A fitted model's guesses for known or invented materials (not calculations)

We ran ML-DFT-r2SCAN on TaNbGe in P-62m and found that its product of electrical resistivity ρ and carrier mean free path λ is 24.5 ×10⁻¹⁶ Ω m².
We ran ML-DFT-r2SCAN on monoclinic SrNdCrRuS6 in P21 (remark: 4f moments left out) and found that its energetic preference for ferromagnetism over the lowest-lying alternative ordering is -14 meV per magnetic atom.
When orthorhombic LaYScZn in Amm2 is calculated with ML-DFT-r2SCAN, the absorptive part ε2 of the complex permittivity for 633 nm light is 19.8.
When Cmcm CaPtO3(110) on C2/c LuNbO4(010) is calculated with ML-r2SCAN+rVV10, the minimum atom–atom distance between film and substrate is 2.04 Å.
When orthorhombic CsRbGa2As2O7 in Imm2 is calculated with ML-r2SCAN shifted to the HSE06 gap, the absorption threshold for vertical transitions at α = 1 μm⁻¹ is 5.14 eV.
We ran ML-r2SCAN with HSE06 band edges on a F_O center in monoclinic NaNO in P21/c (remark: further charges may be stable) and found that its (0/1−) thermodynamic transition level below the conduction band edge is 2.29 eV.
When GeSn7O16 in P3121 is calculated with ML-DFT-r2SCAN, the electron eff. mass (ab plane) is 0.279 m₀.
We ran ML-r2SCAN with spin–orbit coupling on orthorhombic CsKPdBr4 in Pmmm and found that its SOC-induced spin-splitting parameter α (conduction band) is 0.0000 eV Å.
We ran ML-r2SCAN+rVV10 on Ni5RhSi2 in Pmmn and found that its magnitude of the spin polarization at the Fermi level is 28.3 %.
When triclinic NiGa2Se4 in P1 is calculated with ML-r2SCAN+rVV10, the Curie–Weiss θ is -80 K.
When BaZnSe2 in Pmc21 (at 300 K) is calculated with ML-r2SCAN+rVV10, the phononic thermal diffusivity is 1.01 mm²/s.
We ran ML-r2SCAN+U on rhombohedral CaNi2(AsO4)2 in R-3 and found that its VB1–VB2 splitting in the spin channel of the VBM is 0.004 eV.